Machine-learning estimates, not calculations

Q: What does ML-r2SCAN+rVV10 give for the Chevrel-phase Mo3Te4(10-11)/CsCl-type HoHg(110) interface?
A: The work of separation is 1.72 J/m².

Q: What does ML-r2SCAN+rVV10 give for Pm-3n Nb3Sn(100) on I41/a SrMoO4(001) (remark: this method failed a lab check: work of separation)?
A: The work of separation is 1.69 J/m².